Machine-learning estimates, not calculations

ML-estimated r2SCAN+rVV10 predicts that Heusler Co₂MnSn(100)/bcc Na(111) has a work of separation (WoS) of 1.6 J/m². ML-estimated r2SCAN+rVV10 predicts that tetragonal ZnSiAs₂(110)/cubic CdF₂(110) has a work of separation (WoS) of 1.44 J/m². ML-estimated r2SCAN+rVV10 gives P21/c TaON(100) on Cmcm InPO4(011) a work of separation (WoS) of 1.66 J/m². ML-estimated r2SCAN+rVV10 gives tetragonal V₃B₂(201)/cubic Rb₂Se(110) (remark: this method failed a lab check: work of separation) a work of separation (WoS) of 1.03 J/m². ML-estimated r2SCAN+rVV10 gives CsCl-type LiTl(110)/orthorhombic P₂O₅(100) (remark: this method failed a lab check: work of separation) a work of separation (WoS) of 0.93 J/m². ML-estimated r2SCAN+rVV10 gives cubic CoGa(110)/chalcopyrite CuAlTe₂(110) (remark: this method failed a lab check: work of separation) a work of separation (WoS) of 1.21 J/m². ML-estimated r2SCAN+rVV10 predicts that trigonal SiTe₂(101̄0)/β-Mo₂N(101) has a work of separation (WoS) of 3.25 J/m². ML-estimated r2SCAN+rVV10 predicts that L12 NbIr₃(100)/hexagonal Ti(0001) has a work of separation (WoS) of 6.55 J/m². ML-estimated r2SCAN+rVV10 predicts that cubic LaPd₃(110)/WC-type MoP(101̄0) has a work of separation (WoS) of 3 J/m². ML-estimated r2SCAN+rVV10 predicts that hexagonal TaB₂(101̄2)/L12 Ni₃Si(100) has a work of separation (WoS) of 4.95 J/m². ML-estimated r2SCAN+rVV10 gives cubic ZrRu(100)/hcp Os(0001) a work of separation (WoS) of 4.82 J/m². ML-estimated r2SCAN+rVV10 gives cubic GaSb(100)/cubic TiNiSn(110) a work of separation (WoS) of 2.08 J/m². ML-estimated r2SCAN+rVV10 predicts that cubic BP(100)/cubic SnF₃(100) has a work of separation (WoS) of 1.26 J/m². ML-estimated r2SCAN+rVV10 predicts that HfO₂(001) (Pbca)/tetragonal ZrO₂(100) has a work of separation (WoS) of 2.12 J/m². ML-estimated r2SCAN+rVV10 predicts that Im-3m Cs(100) on Fm-3m HfC(100) has a work of separation (WoS) of 0.53 J/m². ML-estimated r2SCAN+rVV10 gives Cmcm CaTi2O4(001) on Im-3m V(110) a work of separation (WoS) of 3.06 J/m². ML-estimated r2SCAN+rVV10 predicts that tetragonal Pd₄S(100)/orthorhombic LaCrO₃(100) (remark: this method failed a lab check: work of separation) has a work of separation (WoS) of 1.66 J/m². ML-estimated r2SCAN+rVV10 gives tetragonal MnIr(110)/monoclinic V₂Se₉(110) (remark: this method failed a lab check: work of separation) a work of separation (WoS) of 2.37 J/m². ML-estimated r2SCAN+rVV10 predicts that cubic MgPd(110)/rhombohedral NaHoS₂(101̄4) (remark: this method failed a lab check: work of separation) has a work of separation (WoS) of 0.95 J/m². ML-estimated r2SCAN+rVV10 predicts that I41md NbAs(103) on Pnma Ni2Si(100) has a work of separation (WoS) of 2.73 J/m². ML-estimated r2SCAN+rVV10 predicts that orthorhombic CaAg(010)/CsCl-type TbZn(110) has a work of separation (WoS) of 1.52 J/m². ML-estimated r2SCAN+rVV10 gives body-centered tetragonal In(001)/tetragonal AuI(001) (remark: this method failed a lab check: work of separation) a work of separation (WoS) of 0.28 J/m². ML-estimated r2SCAN+rVV10 gives bcc V(111)/γ′-Cu₃Al(001) a work of separation (WoS) of 3.35 J/m². ML-estimated r2SCAN+rVV10 gives CrB-type TaB(111)/tetragonal FePd(001) a work of separation (WoS) of 5.27 J/m². ML-estimated r2SCAN+rVV10 predicts that the rock salt-structured KBr(001)/CoAl(110) interface (remark: this method failed a lab check: a work of adhesion's change between two substrates) has an interfacial cleavage energy of 0.33 J/m². ML-estimated r2SCAN+rVV10 gives cubic AlP(110)/cubic AgCl(110) a work of separation (WoS) of 1.48 J/m². ML-estimated r2SCAN+rVV10 gives Pm-3m Ti3AlC(100) on Im-3m Na(110) a work of separation (WoS) of 1.05 J/m². ML-estimated r2SCAN+rVV10 gives hexagonal Pt₂Ge(101̄0)/monoclinic ScNbO₄(010) (remark: this method failed a lab check: work of separation) a work of separation (WoS) of 0.86 J/m². ML-estimated r2SCAN+rVV10 gives tetragonal CdZnTe₂(001) [zincblende (100)]/cubic FeSi(100) a work of separation (WoS) of 1.63 J/m². ML-estimated r2SCAN+rVV10 gives cubic Pd₃Sn(111)/cubic Mg₂Sn(110) (remark: this method failed a lab check: work of separation) a work of separation (WoS) of 1.9 J/m². ML-estimated r2SCAN+rVV10 predicts that cubic RuAl(100)/hexagonal WC(112̄0) has a work of separation (WoS) of 5.98 J/m². ML-estimated r2SCAN+rVV10 gives Cmcm VB(010) on Pm-3m SrMg(100) a work of separation (WoS) of 2.67 J/m².